Estimated by a model fitted to DFT

Q: What does ML-predicted r²SCAN+rVV10 give for Pa-3 PdAs2(100) on C2/m CuAl(001)?
A: The work of separation W_sep is 1.9 J/m^2.

Q: What does ML-predicted r²SCAN+rVV10 give for LaGa2(0001)/Cr(111)?
A: The work of separation W_sep is 4.1 J/m^2.

Task: estimate the ML-predicted r²SCAN+rVV10 result for P63/mmc V2AlC(0001) on P-62m Pt2Ge(10-10).
Answer: work of separation W_sep 4.9 J/m^2

Task: estimate the ML-predicted r²SCAN+rVV10 result for Cs2Se3(010)/NaBr(100).
Answer: work of separation W_sep 0.2 J/m^2

Task: estimate the ML-predicted r²SCAN+rVV10 result for trigonal Pr2O3(0001)/KDyS2(0001).
Answer: work of separation W_sep 0.4 J/m^2

Q: What does ML-predicted r²SCAN+rVV10 give for bcc W(111)/YbIn(100)?
A: The work of separation W_sep is 3.4 J/m^2.

Task: estimate the ML-predicted r²SCAN+rVV10 result for ErMg(110)/Zr5Te6(11-20).
Answer: work of separation W_sep 1.9 J/m^2

Task: estimate the ML-predicted r²SCAN+rVV10 result for In(110)/SrCaSn(100) (remark: this method failed a lab check: work of separation).
Answer: work of separation W_sep 1.3 J/m^2

Task: estimate the ML-predicted r²SCAN+rVV10 result for Fd-3m ScNi2(100) on Fm-3m NbN(100).
Answer: work of separation W_sep 2.6 J/m^2

Task: estimate the ML-predicted r²SCAN+rVV10 result for LaGa2(0001)/InP(111)B (remark: this method failed a lab check: work of separation).
Answer: work of separation W_sep 2.9 J/m^2

Task: estimate the ML-predicted r²SCAN+rVV10 result for I4/mcm Ir3Si(110) on P21/m ZrTe3(001).
Answer: work of separation W_sep 2 J/m^2

Task: estimate the ML-predicted r²SCAN+rVV10 result for Pm-3m RbAu(100) on Pm-3m KMgH3(100).
Answer: work of separation W_sep 0.8 J/m^2

Q: What does ML-predicted r²SCAN+rVV10 give for Ir2Si(100)/CuTe(001)?
A: The work of separation W_sep is 1.7 J/m^2.

Q: What does ML-predicted r²SCAN+rVV10 give for Fm-3m TbAs(100) on R-3m Bi(01-12)?
A: The work of separation W_sep is 0.7 J/m^2.

Task: estimate the ML-predicted r²SCAN+rVV10 result for CuAu3(100)/CrB4(101).
Answer: work of separation W_sep 3.1 J/m^2

Q: What does ML-predicted r²SCAN+rVV10 give for Imm2 Cu2GeTe3(010) on Fm-3m Rb2O(110) (remark: this method failed a lab check: work of separation)?
A: The work of separation W_sep is 1 J/m^2.

Q: What does ML-predicted r²SCAN+rVV10 give for CuAlTe2(110)/ScAlN2(110) [wurtzite (10-10)]?
A: The work of separation W_sep is 1.1 J/m^2.

Task: estimate the ML-predicted r²SCAN+rVV10 result for AlN(10-10)/Ca2Ge(100).
Answer: work of separation W_sep 1.8 J/m^2

Q: What does ML-predicted r²SCAN+rVV10 give for R-3c Ni3C(01-12) on P63/mmc Ti(0001)?
A: The work of separation W_sep is 5.3 J/m^2.

Q: What does ML-predicted r²SCAN+rVV10 give for NaBr(100)/Rb2Se(110)?
A: The work of separation W_sep is 0.3 J/m^2.

Q: What does ML-predicted r²SCAN+rVV10 give for HgF2(100)/KrF2(101)?
A: The work of separation W_sep is 0.4 J/m^2.

Task: estimate the ML-predicted r²SCAN+rVV10 result for Amm2 KNbO3(100) on Fm-3m K2Te(110).
Answer: work of separation W_sep 0.2 J/m^2

Q: What does ML-predicted r²SCAN+rVV10 give for CsPbF3(100)/BaCl2(100)?
A: The work of separation W_sep is 0.2 J/m^2.

Q: What does ML-predicted r²SCAN+rVV10 give for the rutile-structured RuO2(110)–Sb(0001) interface (remark: this method has passed no lab check, and failed one on pairs that react)?
A: The work of separation W_sep is 1 J/m^2.